* tetragonal yttrium zinc titanium oxide Y2ZnTi3O10 in I-4m2, no. 119: ML-hybrid DFT (HSE06) reflectance below the gap 0.126
* Li2MgSiTe4 in I-42m: ML-r2SCAN and r2SCAN+rVV10 reflectance below the gap 0.169
* orthorhombic copper indium hafnium sulfide CuInHfS3 in Cmcm, no. 63: ML-hybrid DFT (HSE06) reflectance below the gap 0.247
* triclinic erbium nickel zirconium oxide Er2NiZr4O12 in P-1, no. 2: ML-r2SCAN and HSE06 reflectance below the gap 0.118
* NiInW2O8 in P1: ML-hybrid DFT (HSE06) reflectance below the gap 0.152
* monoclinic K2SrLiZr2Tl6F23 in P2_1, no. 4: ML-hybrid DFT (HSE06) reflectance below the gap 0.0530
* orthorhombic sodium platinum oxide Na2PtO2 in Immm, no. 71: ML-hybrid DFT (HSE06) reflectance below the gap 0.109
* rhombohedral potassium copper niobium chloride K2CuNb6Cl18 in R-3, no. 148: ML-r2SCAN+U and HSE06 reflectance below the gap 0.139
* triclinic barium niobium oxide Ba3NbO6 in P1, no. 1: ML-r2SCAN and HSE06 reflectance below the gap 0.114
* monoclinic CdAl4As4Se in C2, no. 5: ML-hybrid DFT (HSE06) reflectance below the gap 0.222
* orthorhombic TKP in Pnma, no. 62: ML-hybrid DFT (HSE06) reflectance below the gap 0.0418
* rhombohedral MgFe2O(SiO3)2 in R32, no. 155: ML-hybrid DFT (HSE06) reflectance below the gap 0.0658
* monoclinic ordered Si0.8Ge0.2 in C2/m, no. 12: ML-DFT (r2SCAN) reflectance below the gap 0.319
* Sr5OSe4 in I4: ML-hybrid DFT (HSE06) reflectance below the gap 0.128
* monoclinic barium plutonium oxide BaPuO4 in C2/m, no. 12: ML-r2SCAN and HSE06 reflectance below the gap 0.155
* Nd2HgO4 in C2/m: ML-DFT (r2SCAN) reflectance below the gap 0.124